Compound  Theory  Remark  Valence band step from PbZr₀.₇₅Sn₀.₂₅O₃ to BaSn₀.₅Ti₀.₅O₃ [eV]
BaSn₀.₅Ti₀.₅O₃/PbZr₀.₇₅Sn₀.₂₅O₃ heterojunction on a (001) PbSnO₃ substrate  an ML model of a dielectric-dependent hybrid + spin-orbit coupling  this method failed a lab check  -1.0